formula  functional  remark  ideal work of separation [J m⁻²]
SrAu2O4(100) (I41/a)/CoPt(001) (P4/mmm)  ML-r2SCAN+rVV10  this method failed a lab check  4.03
Pnma Sr3GeO(010) on P21 Te2O5(001)  ML-r2SCAN+rVV10  this method failed a lab check  2.24
Ta(110) (Im-3m)/W(100) (Im-3m), lattice match 3  ML-r2SCAN+rVV10  this method failed a lab check  5.75
La(0001) (P63/mmc)/AlInN2(010) (Pmc21) [wurtzite (10-10)]  ML-r2SCAN+rVV10  this method failed a lab check  2.94
AlWO4(20-1) (C2/m)/CuGaS2(101) (I-42d)  ML-r2SCAN+rVV10  this method failed a lab check  0.72
Cmcm BaPd(010) on Pnma CaSc2O4(001)  ML-r2SCAN+rVV10  this method failed a lab check  0.71
MoS2(0001) (R3m)/Ag2BaGeS4(100) (I-42m)  ML-r2SCAN+rVV10  this method failed a lab check  0.25
Fd-3m HfMo2(100) on Fd-3m Ca2Ta2O7(110)  ML-r2SCAN+rVV10  this method failed a lab check  1.99